ML-DFT (r2SCAN) predicts that SrY2Sn6 (space group Immm) has a 11 component of the elastic stiffness tensor in Voigt notation of 83 GPa. ML-DFT (r2SCAN) predicts that CaCoGa<sub>2</sub>In<sub>7</sub>Y<sub>3</sub> (space group P4/mmm, no. 123) has a 11 component of the elastic stiffness tensor in Voigt notation of 115 GPa. ML-DFT (r2SCAN) gives La3PdAu (space group P4/mmm) a 11 component of the elastic stiffness tensor in Voigt notation of 74 GPa. ML-DFT (r2SCAN) predicts that Pb5Ta4O15 (space group I41/a) has a 11 component of the elastic stiffness tensor in Voigt notation of 211 GPa. ML-r2SCAN+rVV10 predicts that Ba<sub>2</sub>SbSc<sub>4</sub> (space group I-42d, no. 122) has a 11 component of the elastic stiffness tensor in Voigt notation of 57 GPa. ML-DFT (r2SCAN) predicts that Ag<sub>2</sub>Pt<sub>4</sub>RuSnY<sub>2</sub> (space group P4/mmm, no. 123) has a 11 component of the elastic stiffness tensor in Voigt notation of 219 GPa. ML-DFT (r2SCAN) predicts that ErLiNa<sub>2</sub>O<sub>8</sub>P<sub>2</sub> (space group P-1, no. 2) has a 11 component of the elastic stiffness tensor in Voigt notation of 133 GPa. ML-DFT (r2SCAN) predicts that FrMgGaF6 (space group Imma) has a 11 component of the elastic stiffness tensor in Voigt notation of 126 GPa.